# Approximate values from a learned model for materials that may not exist

Task: estimate the ML-r²SCAN on a learned potential's paths result for nitrogen diffusing interstitially in RhSc$_3$N (Pm$\bar{3}$m) (path: the easiest).
Answer: E$_m$ 1.76 eV

Task: estimate the ML-r2SCAN result for ZnPdMg (Cmcm).
Answer: modulus of elasticity in shear 37.8 GPa